Surrogate-model predictions

A C interstitial beside substitutional Si on the Y sublattice in cubic Y2O3 in Ia-3 was studied in ML-predicted HSE06, where its neutral-state association energy equals 3.24 eV.

Within ML-estimated HSE06, C at a site normally held by Si and the Br_Si substitutional defect on neighbouring sites in silicon is found to have a E_B (neutral) of 0.97 eV.

Within estimated HSE06, the Li_Zr-V_O pair in HfZrO4 in Pc (an ordered alloy) (remark: shallow levels aren't counted) is found to have a depth of the -1/-2 level below the CBM of 0.88 eV.

Within ML-HSE06, a nearest-neighbor pair of the Si vacancy and Ga replacing a N atom in beta-Si3N4 in P63/m is found to have a binding energy (positive if they attract) (Ga_N(+3) + v_Si(0) → Ga_N–v_Si(+3)) of 8.28 eV.

Be on Al's site next to Si on N's site in wurtzite AlN in P63mc was studied in surrogate HSE06 (remark: shallow levels aren't counted), where its depth of the +6/+4 level below the CBM equals 5.48 eV.

Within ML-predicted HSE06, one Li atom in an interstitial position adjacent to a vacant S site in 2H-WS2 in P63/mmc is found to have a defect-pair binding energy for v_S(0) + Li_i(+1) → v_S–Li_i(+1) of 0.27 eV.

Sb on the Si sublattice and interstitial Co on neighbouring sites in zinc-blende SiGe (an ordered alloy) was studied in ML-predicted HSE06, where its pair binding energy (Sb_Si(+1) + Co_i(0) + e⁻ → Sb_Si–Co_i(0)) equals 0.19 eV.

Al on Ga's site next to Li on In's site in InGaZnO4 in P2/m (an ordered alloy) was studied in ML-predicted HSE06, where its neutral-state association energy equals 0.04 eV.

Au(i) in the +2 charge state in LiTaO3 in R3c (rhombohedral) was studied in estimated HSE06, where its migration barrier equals 1.48 eV.

Within ML-predicted r2SCAN, Fe substituting Ga and migrating via a Ga vacancy in the -1 charge state in GaN (wurtzite) is found to have a migration barrier of 2.52 eV.

Within surrogate HSE06, Mn in place of one Zr atom paired with a Cu_i interstitial in monoclinic ZrO2 is found to have a binding energy (attraction positive) for Mn_Zr(-2) + Cu_i(0) → Mn_Zr–Cu_i(-2) of 1 eV.

Within ML-predicted HSE06, substitutional Be on the Hf site and C on the Hf sublattice side by side in monoclinic HfO2 in P21/c (remark: shallow levels aren't counted) is found to have a transition level above valence band (-2/-4) of 4.57 eV.

The interstitial Sc atom with charge +1 in CdTe in F-43m (zinc-blende) was studied in ML-predicted r2SCAN, where its hopping barrier for long-range diffusion equals 0.85 eV.

The Ga-on-La substitution paired with the C_La substitutional defect at nearest-neighbour distance in hexagonal La2O3 in P-3m1 was studied in ML-HSE06, where its binding energy with pair and constituents neutral equals 0.86 eV.

A single In vacancy next to the F_P substitutional defect in zinc-blende InP was studied in surrogate HSE06, where its binding energy (positive if they attract) (Fermi level at the conduction band's bottom) equals 2.16 eV.

Re on Al's site next to Sn on Al's site in θ-Al2O3 in C2/m was studied in ML-predicted HSE06 (remark: shallow levels aren't counted), where its 0/-1 charge-state transition energy above the VBM equals 5.05 eV.

A vacancy on the silicon site beside zinc replacing a silicon atom in 4H-SiC in P63mc was studied in ML-predicted HSE06, where its association energy for Zn_Si(-2) + v_Si(-2) → Zn_Si–v_Si(-4) equals -1.49 eV.

B substituting for Ga and one Ga atom in an interstitial position side by side in beta-Ga2O3 was studied in ML-HSE06, where its binding energy at E_F = mid-gap equals 1.6 eV.

Diffusing F interstitials in charge state +1 in GaP (zinc-blende) was studied in ML-estimated HSE06, where its migration barrier equals 1.94 eV.

Within estimated HSE06, Pd migration by the interstitial mechanism in MgO in Fm-3m (rock-salt, charge +1) is found to have a migration enthalpy of 0.48 eV.

Sc_i in the +3 charge state in rutile SnO2 was studied in ML-HSE06, where its long-range migration barrier equals 0.58 eV.

The Br_O substitutional defect directly beside Be substituting for In in bixbyite In2O3 in Ia-3 was studied in estimated HSE06, where its energy released by the reaction Be_In(-1) + Br_O(+1) → Be_In–Br_O(0) equals 1.43 eV.

A nearest-neighbor pair of an extra, interstitial fluorine atom and lutetium on the aluminum site in rhombohedral LaAlO3 was studied in surrogate HSE06, where its binding energy (positive if they attract) (Lu_Al(0) + F_i(0) → Lu_Al–F_i(0)) equals 0.59 eV.

Within ML-r2SCAN, Ti(B) diffusing via V(B) in the -4 charge state in zinc-blende BAs is found to have a hopping barrier for long-range diffusion of 3.73 eV.

In on Ga's site next to Nb on Ga's site in ZB GaAs was studied in ML-HSE06 (remark: shallow levels aren't counted), where its ε(+1/0) − E_V equals 0.71 eV.

A complex of As in place of one Si atom and an extra, interstitial N atom in α-quartz SiO2 was studied in ML-estimated HSE06 (remark: shallow levels aren't counted), where its transition level above valence band (+2/+1) equals 0.72 eV.

Within ML-r2SCAN, diffusing As interstitials carrying total charge +5 in cuprite Cu2O is found to have a kinetic barrier to long-range diffusion of 1.24 eV.

C in interstitial configuration carrying total charge +4 in GeO2 (rutile) was studied in ML-estimated r2SCAN, where its rate-limiting migration barrier equals 1.32 eV.

Interstitial Br carrying total charge +1 in zinc-blende ZnTe was studied in surrogate HSE06, where its migration barrier equals 0.75 eV.

The Li_Zn-Li_Zn complex in zinc-blende ZnSe in F-43m was studied in ML-predicted HSE06, where its complex binding energy with E_F at the conduction band's bottom equals -0.43 eV.

Copper at a carbon site paired with zinc substituting for carbon in diamond was studied in ML-HSE06 (remark: shallow levels aren't counted), where its (-2/-3) level measured from the valence band maximum equals 4.98 eV.

The Cl_S-Sn_Zn pair in cubic ZnS was studied in ML-estimated HSE06, where its neutral-state association energy equals 0.69 eV.